Ag1 O4 Sr2 Tl1 [P4/mmm], at T = 300 K by ML-r²SCAN → κL at 100 nm grain size 3.48 W/(m K)
As1 Ba2 Ho1 O6 [P21/c], at T = 300 K by ML-r²SCAN → κL at 100 nm grain size 2.65 W/(m K)
BaCa3Ti4O12 [Pm], at 300 K by ML-r²SCAN → κL at 100 nm grain size 2.64 W/(m K)
C2 Li1 Lu1 O6 [P21/c], at T = 300 K by ML-r²SCAN → κL at 100 nm grain size 2.07 W/(m K)